Surrogate-model predictions

Calculations on a film of YIr₂ (111) [Fd3̄m] on SrAgP (0001) [P6₃/mmc] with surrogate r²SCAN+rVV10 (remark: this method failed a lab check: work of separation) yield a separation work of 2.7 J/m^2.